Machine-learning estimates, not calculations

formula	theory	remark	result
wurtzite-structured AlN (101̄0) with a Fe (110) overlayer	ML-r2SCAN+rVV10	this method failed its lab check	work of interfacial separation per unit area 2.5 J/m2
fcc Au (111) covered by tetragonal HfH₂ (101)	ML-r2SCAN+rVV10	-	interface separation energy 2.3 J/m2
PbFCl-type LaSF (001) covered by TaN (101̄0) (P6̄m2)	ML-r2SCAN+rVV10	this method failed a lab check: work of separation	interface separation energy 0.5 J/m2
cubic LuPd (100) covered by hexagonal Tm (101̄0)	ML-r2SCAN+rVV10	-	interface separation energy 3 J/m2
hexagonal Zr₅Si₃ (101̄0) covered by CrB-type TaB (010)	ML-r2SCAN+rVV10	-	interface separation energy 4.7 J/m2
cubic PbTe (100) covered by rutile IrO₂ (110)	ML-r2SCAN+rVV10	this method failed a lab check: work of separation	interface separation energy 1.3 J/m2
cubic ZrRu (110) covered by cubic Ca (111)	ML-r2SCAN+rVV10	-	interface separation energy 2.2 J/m2
rhombohedral PtTe (0001) covered by tetragonal TiAlN₂ (001) [rock salt (100)]	ML-r2SCAN+rVV10	-	interface separation energy 1.5 J/m2